La4CeAgO11 in Pca21 | ML-DFT-r2SCAN (remark: without LO-TO splitting) | highest phonon wavenumber at q = 0 (without LO–TO splitting): 709 1/cm
ZrIr2 on AlGaN2(0001) | ML-r2SCAN with HSE06 band edges (remark: this method failed a lab check) | electron Schottky barrier: 1.60 eV
amorphous Si0.92Ba0.08O0.96N0.64 | ML-r2SCAN with HSE06's shift (remark: a learned potential made the glass; this method failed a lab check) | predicted band gap energy by the Tauc method: 5.15 eV
SbON in P21/c, interstitial H | an ML model of the study of a defect (r2SCAN, against HSE06's band edges) (remark: further charges may be stable) | E_form (mid-gap Fermi level, growth conditions favoring the defect): 0.63 eV
amorphous Hf46Ti33Al13La8 oxide | ML-r2SCAN+rVV10 (remark: a learned potential made the glass) | density (d): 6.78 g/cm^3
interface of LaxBi1−xGaO3 (x = 0.5) with KTaO3 on BiInO3(001) | an ML model of a dielectric-dependent hybrid+SOC (remark: this method failed a lab check) | valence band offset of La0.5Bi0.5GaO3 with respect to KTaO3: 0.46 eV
Ba3SrGa4Al2O12Te in Cm, Sr vacancy | ML-DFT-HSE06 (remark: further charges may be stable) | charge-state transition level (0/1−) referenced to the VBM: 0.66 eV
film of ScSe(100) [Fm-3m] on NaRhO2(10-14) [R-3m] | ML-r2SCAN+rVV10 (remark: this method failed a lab check) | W_sep: 1.91 J m-2
amorphous (SiO2)0.456(B2O3)0.139(TiO2)0.278(La2O3)0.127 | ML-r2SCAN+rVV10 (remark: a learned potential made the glass) | density (d): 3.59 g/cm^3
Fm-3m TiN(100) on Pnma YCrO3(100) | ML-r2SCAN+rVV10 (remark: this method failed a lab check) | W_sep: 1.81 J m-2
rhombohedral La2Cr2Ni15 in R-3m, (01-12) face | ML-DFT-r2SCAN | surface formation energy: 1.92 J m-2
Pb gate electrode on a-SiO2 | ML-DFT-r2SCAN (remark: a learned potential made the glass; this method failed a lab check) | effective metal work function: 3.89 eV
orthorhombic HgBeSe2 in Pna21, Cl substitutional on Se | ML-DFT-HSE06 (remark: further charges may be stable) | charge-state transition level (1+/0) referenced to the VBM: 1.87 eV
Al3Sc(111) on a scheelite-structured SrMoO4(001) substrate | ML-r2SCAN+rVV10 with HSE06 band edges | electron Schottky barrier: 0.62 eV
hexagonal Hf2N2Te in P63/mmc, (10-10) face | ML-DFT-r2SCAN | vacuum work function: 4.45 eV
cubic zinc hexafluorostannate in Fm-3m | ML-DFT-r2SCAN | hole effective mass: 1.65 m₀